According to ML-r²SCAN+rVV10 shifted to the HSE06 gap, TlCdBrCl2 in #82 has a V_d of 22.
At the ML-r²SCAN shifted to the HSE06 gap level, Rb3SrHg2F9 in P21/m shows a V_d of 51.
At the ML-r²SCAN shifted to the HSE06 gap level, LuScO3 in P63cm shows a V_d of 43.
According to ML-r²SCAN+rVV10 shifted to the HSE06 gap, Pb3Te2Br2 in #12 has a V_d of 4.8.
At the ML-r²SCAN shifted to the HSE06 gap level, NaInHgF6 in #102 shows a V_d of 51.
According to ML-r²SCAN+rVV10 shifted to the HSE06 gap, Fr2NaScCl6 in Fm-3m has a V_d of 39.
According to ML-r²SCAN+U shifted to the HSE06 gap, Fe2Ga2O5 in #1 has a V_d of 22.
At the ML-r²SCAN+U shifted to the HSE06 gap level, Ni2V2O7 in C2/m shows a V_d of 12.
According to ML-r²SCAN+rVV10 shifted to the HSE06 gap, C14H10BrMnN2O3Se in #2 has a V_d of 12.
According to ML-r²SCAN+U+rVV10 shifted to the HSE06 gap, K3YTl4Co4Cl24 in Pma2 has a V_d of 8.
At the ML-r²SCAN+rVV10 shifted to the HSE06 gap level, VP3H20N12O2 in #65 shows a V_d of 50.
At the ML-r²SCAN shifted to the HSE06 gap with spin–orbit coupling level, Ba2MgBr6 in #12 shows a V_d of 32.